Machine-learning estimates, not calculations

At the ML-HSE06 level, Co(i) diffusion in monoclinic O2Zr (space group P2_1/c) (singly positive) shows a migration barrier of 2.85 eV.
According to ML-predicted r²SCAN, H migration by the interstitial mechanism in BAs (space group F-43m) (zinc-blende, charge -1) has a migration barrier of 1.12 eV.
According to ML-estimated r²SCAN, Pt(i) diffusion in TeZn (net charge 0) has a migration barrier of 0.63 eV.
According to ML-r²SCAN, As(i) diffusion in AlN (triply positive) has a migration barrier of 1.63 eV.
At the ML-HSE06 level, Ba migration by the interstitial mechanism in Ga2O3 (space group C2/m) (β-phase, charge +2) shows a migration barrier of 1.06 eV.
According to ML-estimated r²SCAN, Cr migration by the interstitial mechanism in GeO2 (space group P3121) (α-quartz, charge 0) has a migration barrier of 0.94 eV.
According to ML-r²SCAN, Y(i) diffusion in corundum Al2O3 (space group R-3c) (triply positive) has a migration barrier of 3.86 eV.
According to ML-HSE06, O(i) diffusion in bulk 2H-MoS2 (space group P6_3/mmc) (doubly negative) has a migration barrier of 1.43 eV.
At the estimated r²SCAN level, N(i) diffusion in rhombohedral FOY (space group R-3m) (singly positive) shows a migration barrier of 1.33 eV.
According to estimated HSE06, Zr(i) diffusion in 3C-CSi (space group F-43m) (singly positive) has a migration barrier of 1.94 eV.
According to surrogate HSE06, Zr(i) diffusion in orthorhombic N2OSi2 (space group Cmc2_1) (net charge +4) has a migration barrier of 1.52 eV.
At the ML-estimated r²SCAN level, diffusion of the Sr(Cd)-Va(Cd) complex in CdTe (doubly negative) shows a migration barrier of 1.42 eV.
At the ML-predicted HSE06 level, Te migration by the vacancy mechanism in TiO2 (space group P42/mnm) (rutile, on O's site, paired with a vacancy of O, charge +2) shows a migration barrier of 2.4 eV.
At the estimated r²SCAN level, Cr migration by the interstitial mechanism in MgO (space group Fm-3m) (rock-salt, charge +2) shows a migration barrier of 0.7 eV.
According to ML-estimated r²SCAN, diffusion of the Cr(Si)-Va(Si) complex in Si (net charge 0) has a migration barrier of 1.53 eV.
At the surrogate r²SCAN level, Si(i) diffusion in Ge (doubly positive) shows a migration barrier of 1.07 eV.
At the surrogate r²SCAN level, As(i) diffusion in zircon-type O4SiZr (space group I4_1/amd) (triply positive) shows a migration barrier of 1.34 eV.
At the ML-estimated r²SCAN level, diffusion of the Lu(Ti)-Va(Ti) complex in C54 Si2Ti (space group Fddd) shows a migration barrier of 4.25 eV.
According to estimated r²SCAN, Co(i) diffusion in cuprite Cu2O (space group Pn-3m) (singly positive) has a migration barrier of 0.7 eV.
According to estimated r²SCAN, Cr(i) diffusion in wurtzite BeO (space group P6_3mc) (singly positive) has a migration barrier of 1.14 eV.
According to ML-estimated r²SCAN, diffusion of the As(P)-Va(P) complex in GaP (singly positive) has a migration barrier of 2.8 eV.
At the ML-r²SCAN level, Cr(i) diffusion in OZn (doubly positive) shows a migration barrier of 0.97 eV.
At the ML-HSE06 level, diffusion of the Li(Y)-Va(Y) complex in bixbyite O3Y2 (space group Ia-3) (net charge -5) shows a migration barrier of 1.98 eV.
At the surrogate r²SCAN level, diffusion of the Cr(N)-Va(N) complex in NTi shows a migration barrier of 3.69 eV.
According to surrogate r²SCAN, Ru(i) diffusion in monoclinic HfO2 (space group P2_1/c) (doubly positive) has a migration barrier of 3.64 eV.
At the surrogate r²SCAN level, diffusion of the Te(F)-Va(F) complex in orthorhombic F3Y (space group Pnma) (doubly negative) shows a migration barrier of 2.19 eV.
According to ML-estimated r²SCAN, Sc migration by the vacancy mechanism in TaC (space group Fm-3m) (rock-salt, on Ta's site, paired with a vacancy of Ta) has a migration barrier of 4.78 eV.